Calculated results with some random noise added

[approximate HSE06] 4H-SiC, interstitial H next to interstitial O: E_B (neutral) = 1.26 eV
[approximate HSE06] monoclinic HfO2 [P21/c], W on Hf's site next to a vacancy of O: transition level above valence band (+1/0) = 4.13 eV
[approximate HSE06] diamond cubic Si [Fd-3m], complex of Zn at a Si site and a Fe atom at an interstitial site: binding energy when E_F lies at the conduction band's bottom = 0.81 eV
[approximate HSE06] wurtzite GaN, In_Ga-Zn_Ga pair: binding energy (positive if they attract) (Fermi level at mid-gap) = -0.2 eV
[approximate HSE06] α-Al2O3 [R-3c], C on the Al sublattice and one Ca atom in place of a host Al atom side by side (remark: C_Al–Ca_Al(-6) can rearrange into a lower defect; C_Al–Ca_Al(-6) has rearranged away from the named sites; the host may rearrange around C_Al–Ca_Al(-6); C_Al–Ca_Al(-6) may not be converged; the host may rearrange around C_Al(-3)): binding energy (positive if they attract) (C_Al(-3) + Ca_Al(-1) + 2 e⁻ → C_Al–Ca_Al(-6)) = 0.69 eV
[approximate HSE06] rutile GeO2, Sb on Ge's site next to interstitial H (remark: at or just beyond a band edge in HSE06): transition level above valence band (+2/0) = 4.02 eV
[approximate r2SCAN] GaP [F-43m], migration of interstitial magnesium, zinc-blende, charge +2: migration barrier (in all three dimensions) = 0.87 eV
[approximate r2SCAN] HfSiO4 [I41/amd], Ni_int, q = +2, zircon-type, unpaired electrons: 2: migration barrier (along [0 0 1]) = 1.23 eV
[approximate HSE06] SiGe [F-43m], Sn_int in charge state 0, ordered zinc-blende: energy barrier for diffusion (excluding formation) (in all three dimensions) = 0.95 eV
[approximate r2SCAN] ZnO [P63mc], Li on Zn moving with a neighbouring V_Zn, q = -3, wurtzite (remark: The guest and the vacancy have formal charges of one sign, so they may repel, and be kept together only by the definition): rate-limiting migration barrier (within the (0 0 1) plane) = 0.95 eV
[approximate HSE06] β-Ga2O3, complex of Ge replacing a Ga atom and Zn replacing a Ga atom: binding energy (positive if they attract) (Ge_Ga(+1) + Zn_Ga(-1) → Ge_Ga–Zn_Ga(0)) = 0.52 eV
[approximate r2SCAN] ZrO2 [P21/c], substitutional In on the Zr sublattice diffusing with a Zr vacancy [-5], monoclinic (remark: The guest and the vacancy have formal charges of one sign, so they may repel, and be kept together only by the definition): long-range migration barrier (along [0 0 1]) = 1.83 eV